Estimated by a model fitted to DFT

compound; theory; remark; work of separation [J m⁻²]
hexagonal Hf(101̄1) deposited on tetragonal NbP(101); ML-estimated r²SCAN+rVV10; -; 5.18
tetragonal Ti₅Te₄(110) deposited on TaN(101̄0) (P6̄m2); ML-estimated r²SCAN+rVV10; -; 1.15
orthorhombic SrH₂(100) deposited on cubic Si(110); ML-estimated r²SCAN+rVV10; -; 1.7
B2 YbIn(110) deposited on tetragonal AlInAs₂(100) [zincblende (110)]; ML-estimated r²SCAN+rVV10; this method failed a lab check: work of separation; 1.4
orthorhombic RuSb₂(010) deposited on cubic KZnF₃(100); ML-estimated r²SCAN+rVV10; -; 0.46
β-Co(100) deposited on trigonal ZrS₂(0001); ML-estimated r²SCAN+rVV10; this method failed a lab check: work of separation; 1.58
Fd-3m LiZn(110) on Fm-3m Al(111); ML-estimated r²SCAN+rVV10; -; 1.8
orthorhombic HfSi(001) deposited on α-Ti₂Se(110); ML-estimated r²SCAN+rVV10; -; 3.04
CsCl-type TiRe(111) deposited on orthorhombic Ag₅SbS₄(110); ML-estimated r²SCAN+rVV10; this method failed a lab check: work of separation; 2.99
F-43m ZnTe(100) on Imma Zn2SnO4(001) [spinel (100)]; ML-estimated r²SCAN+rVV10; -; 1.3
I4/mmm WSi2(001) on Cmcm ScGe2(010); ML-estimated r²SCAN+rVV10; -; 2.69
hexagonal Sr(101̄0) deposited on hexagonal Be(0001); ML-estimated r²SCAN+rVV10; -; 1.89
tetragonal Ti₅Te₄(110) deposited on hexagonal MoP(101̄0); ML-estimated r²SCAN+rVV10; -; 1.33
rhombohedral LiPb(011̄2) deposited on orthorhombic ThS₂(011); ML-estimated r²SCAN+rVV10; this method failed a lab check: work of separation; 0.75
P21/c HfO2(10-1) on R-3m RbHoSe2(10-11); ML-estimated r²SCAN+rVV10; -; 0.87
Pm-3m LiTl(100) on Imma BaAg2(011); ML-estimated r²SCAN+rVV10; -; 0.98